Rough figures, taken from calculations and perturbed at random.

Result for the F_i-F_i associate in quartz (SiO2) (P3221, trigonal), approximate HSE06 level, metastable (−1/−2) charge transition level below the CBM: about 4.95 eV.
The short answer is that the approximate HSE06 metastable (+1/0) charge transition level below the CBM for the Hf_Al-O_i associate in alpha-Al2O3 is 4.5 eV.
With the approximate r2SCAN+rVV10 with HSE06 band edges functional, the electron barrier from PbS into Si3N4 for Si3N4(10-10) (P63/m) on a PbS(100) (Fm-3m) substrate works out to 2.75 eV.
Within approximate HSE06, the (+4/+3) charge transition level above the VBM for the C_N-Li_Al associate in wurtzite AlN (remark: C_N–Li_Al(+4) can rearrange into a lower defect; C_N–Li_Al(+4) may not be converged; C_N–Li_Al(+3) can rearrange into a lower defect; C_N–Li_Al can rearrange into a lower defect) comes to 0.57 eV.
Property: Φ_Bn; system: a Pd(111)/polar orthorhombic hafnia-structured HfO2(210) stack; approximate r2SCAN+rVV10 with HSE06 band edges value: 3.8 eV.
Approximate r²SCAN puts the Q (diffusion) for Ag migration by the vacancy mechanism in Nb (Im-3m, bcc, on Nb's site, paired with a vacancy of Nb) at about 3.2 eV.
Our approximate r²SCAN estimate of the segregation energy from bulk In0.5Ga0.5P for substitutional Ge on the Al, Ga or In site at the In0.5Al0.5P/In0.5Ga0.5P(001) heterointerface (0.78×10¹⁴ per cm²) is about -0.02 eV.
With exchange and correlation described by approximate r2SCAN+rVV10 with HSE06 band edges, the electron barrier from WSi2N4 into InSe for monolayer InSe stacked on monolayer WSi2N4 is -1.4 eV.
Evaluating the Φ_Bp for the interface between Ti5Ge3 and 4H-SiC(000-1) (remark: this method failed its lab check) with approximate r2SCAN with HSE06 band edges gives 1.37 eV.
The approximate HSE06 number for the migration barrier for 3D percolation of Pd migration by the interstitial mechanism in Cu2O (Pn-3m, cuprite, charge 0) is 0.01 eV.
